Machine-learning estimates, not calculations

Compound & Space group & Case & Functional & Remark & Result \\
\hline
zinc-blende GaP & F-43m & nearest-neighbor pair of N replacing a P atom and Cu in place of one Ga atom & estimated HSE06 & shallow levels aren't counted & charge transition level (0/-1) below the conduction band minimum 2.05 eV \\
monoclinic ZrO2 & - & Ti on Zr's site next to Zn on Zr's site & surrogate HSE06 & shallow levels aren't counted & distance of the 0/-2 level below the conduction band 3.98 eV \\